Surrogate-model predictions

| Compound | Symmetry | System | Functional | Remark | Result |
|---|---|---|---|---|---|
| 4H-silicon carbide | - | Bi_C-Feᵢ pair | surrogate HSE06 | - | binding energy E_b for Fermi energy at the valence band edge (energy released on pairing) -0.84 eV |
| corundum aluminum oxide | R-3c | diffusion of interstitial Co, q=0 | ML-estimated HSE06 | - | migration barrier 1.69 eV |
| HfO2 | Pca21 | Al on Hf's site next to interstitial Mn | surrogate HSE06 | shallow levels aren't counted | (3−/4−) CTL above the VBM 5.87 eV |
| gallium arsenide | - | diffusion of Ga-site Li via Ga vacancies, q=-5 | surrogate HSE06 | - | migration barrier 1.84 eV |
| β-gallium(III) oxide | C2/m | Li_Ga-Mo_Ga pair | ML-predicted HSE06 | shallow levels aren't counted | (2+/1+) CTL above the VBM 0.79 eV |
| gallium nitride | - | Sn_Ga-Nᵢ pair | surrogate HSE06 | - | binding energy E_b for (Sn_Ga-Nᵢ)¹⁺ formed from Sn_Ga¹⁺ + Nᵢ⁰ (energy released on pairing) -0.13 eV |
| HZO | Pc | Ga_Hf-Se_O pair, ordered alloy phase | ML-predicted HSE06 | - | binding energy E_b for Fermi level at the host's own trapped hole's level (energy released on pairing) 2.6 eV |
| monoclinic ZrO2 | P21/c | interstitial Be next to interstitial F | ML-predicted HSE06 | - | binding energy E_b for Fermi energy at mid-gap (energy released on pairing) 0.9 eV |
| quartz (silica) | P3₂21 | Fe_Si-Re_Si pair | ML-predicted HSE06 | - | binding energy E_b for neutral defects (energy released on pairing) 3.33 eV |
| β-silicon nitride | P6₃/m | Ag_Si-Mnᵢ pair | ML-predicted HSE06 | - | binding energy E_b for (Ag_Si-Mnᵢ)¹⁻ formed from Ag_Si²⁻ + Mnᵢ¹⁺ (energy released on pairing) 2.96 eV |
| hexagonal boron nitride | P6₃/mmc | diffusion of interstitial Al, q=-1 | ML-r²SCAN | - | migration barrier 0.47 eV |
| magnesium oxide | - | diffusion of interstitial Mn, q=+1 | ML-HSE06 | - | migration barrier 0.43 eV |
| IGZO | P2/m | Mg_In-Nᵢ pair, ordered alloy phase | estimated HSE06 | shallow levels aren't counted | (1+/0) CTL below the CBM 1.25 eV |
| wurtzite beryllium oxide | P6₃mc | diffusion of O-site As via O vacancies, q=-1 | ML-predicted HSE06 | - | migration barrier 5.15 eV |
| molybdenite (molybdenum disulphide) | P6₃/mmc | Ga_Mo-Mo_S pair | ML-predicted HSE06 | - | binding energy E_b for (Ga_Mo-Mo_S)⁰ formed from Ga_Mo¹⁻ + Mo_S¹⁺ (energy released on pairing) 1.45 eV |
| rhombohedral perovskite LAO | - | Sc_Al-V_La pair | estimated HSE06 | - | binding energy E_b for (Sc_Al-V_La)¹⁻ formed from Sc_Al⁰ + V_La¹⁻ (energy released on pairing) 0.58 eV |